Surrogate-model predictions

Task: estimate the surrogate r2SCAN+rVV10 result for tetragonal TaRu(110) with a hexagonal Ru(10-10) overlayer.
Answer: ideal work of separation 5.81 J/m²

Task: estimate the surrogate r2SCAN+rVV10 result for hexagonal MoSe2(0001) with a monoclinic MnPS3(001) overlayer.
Answer: ideal work of separation 0.31 J/m²